Rough figures, taken from calculations and perturbed at random.

For a system consisting of an O vacancy adjacent to a Sr dopant on a Hf site in monoclinic HfO$_{2}$ (P2$_{1}$/c) (remark: the host may rearrange around Sr_Hf(0)), the approximate hybrid DFT (HSE06) binding energy E$_{b}$ (energy released on pairing) for neutral pair from neutral constituents is 7.14 eV.
In approximate hybrid DFT (HSE06), the binding energy E$_{b}$ (energy released on pairing) for neutral pair from neutral constituents associated with an Al vacancy adjacent to a Ca dopant on a La site in rhombohedral perovskite AlLaO$_{3}$ (remark: the host may rearrange around Ca_La–v_Al(0)) is about 1.5 eV.
The table lists the approximate hybrid DFT (HSE06) binding energy E$_{b}$ (energy released on pairing) for neutral pair from neutral constituents for C at an interstitial site adjacent to a substitutional B atom in diamond cubic Si as about 1.93 eV.
For a system consisting of a Si dopant on a Ga site adjacent to a Si dopant on a Ga site in wurtzite GaN (P6$_{3}$mc), the approximate hybrid DFT (HSE06) binding energy E$_{b}$ (energy released on pairing) for neutral pair from neutral constituents is -0.09 eV.
The value we adopt for the approximate hybrid DFT (HSE06) binding energy E$_{b}$ (energy released on pairing) for neutral pair from neutral constituents of a Zn dopant on a Ga site adjacent to a C dopant on an O site in monoclinic Ga$_{2}$O$_{3}$ is about 1.85 eV.
Method: approximate hybrid DFT (HSE06); property: binding energy E$_{b}$ (energy released on pairing) for neutral pair from neutral constituents; structure: a N-on-O antisite adjacent to a F dopant on an O site in sinoite (Si$_{2}$N$_{2}$O) (remark: the host may rearrange around F_O(0)); value: about 2.89 eV.
For reference, the approximate hybrid DFT (HSE06) binding energy E$_{b}$ (energy released on pairing) for neutral pair from neutral constituents for H at an interstitial site adjacent to a Ge dopant on an Y site in cubic Y$_{2}$O$_{3}$ is about 2.94 eV.
Evaluating the binding energy E$_{b}$ (energy released on pairing) for neutral pair from neutral constituents for a substitutional Te atom adjacent to a substitutional B atom in diamond cubic Si with approximate hybrid DFT (HSE06) gives about 1.8 eV.
The approximate hybrid DFT (HSE06) result for the binding energy E$_{b}$ (energy released on pairing) for neutral pair from neutral constituents of a substitutional Sn atom adjacent to a substitutional N atom in cubic C (Fd-3m) is 1.50 eV.
Checked the approximate hybrid DFT (HSE06) binding energy E$_{b}$ (energy released on pairing) for neutral pair from neutral constituents for H at an interstitial site adjacent to a Zn dopant on a Ga site in beta-Ga$_{2}$O$_{3}$ (C2/m) and got 3.74 eV.
As for a substitutional Ga atom adjacent to a substitutional Bi atom in α-Ge, the binding energy E$_{b}$ (energy released on pairing) for neutral pair from neutral constituents with approximate hybrid DFT (HSE06) comes out at 0.81 eV.
Checked the approximate hybrid DFT (HSE06) binding energy E$_{b}$ (energy released on pairing) for neutral pair from neutral constituents for a S vacancy adjacent to an Ag dopant on a Zn site in zinc-blende ZnS and got 1.95 eV.
At the approximate hybrid DFT (HSE06) level, the binding energy E$_{b}$ (energy released on pairing) for neutral pair from neutral constituents for H at an interstitial site adjacent to a N dopant on an O site in bixbyite In$_{2}$O$_{3}$ is about 1.66 eV.
With the approximate hybrid DFT (HSE06) functional, the binding energy E$_{b}$ (energy released on pairing) for neutral pair from neutral constituents for a Zn dopant on an In site adjacent to a C dopant on an O site in bixbyite In$_{2}$O$_{3}$ works out to about 3.76 eV.
Property: binding energy E$_{b}$ (energy released on pairing) for neutral pair from neutral constituents; system: an Al vacancy adjacent to a Si dopant on an Al site in corundum (Al$_{2}$O$_{3}$) (remark: Si_Al–v_Al can rearrange into a lower defect; v_Al can rearrange into a lower defect); approximate hybrid DFT (HSE06) value: about 7.24 eV.
Here the binding energy E$_{b}$ (energy released on pairing) for neutral pair from neutral constituents for C on Ga's site next to In on Ga's site in wurtzite GaN (P63mc) is given by approximate hybrid DFT (HSE06) as about 0.5 eV.
Applied to P on N's site next to a vacancy of Ga in wurtzite GaN (P63mc) (remark: P_N–v_Ga(0) can rearrange into a lower defect; P_N–v_Ga can rearrange into a lower defect), approximate hybrid DFT (HSE06) gives the binding energy E$_{b}$ (energy released on pairing) for neutral pair from neutral constituents as about 2.3 eV.
